# Approximate values from a learned model for known or invented materials (not first-principles results)

We ran ML-r2SCAN+rVV10 on a V_{Al}⁰ center in Ga4AlP5 (No. 160) (aluminum chemical potential at its upper limit) and found that its defect formation energy is 5.3 eV.
When Hf3Ru (No. 121) is calculated with ML-DFT (r2SCAN), the predicted band gap is 0.0 eV.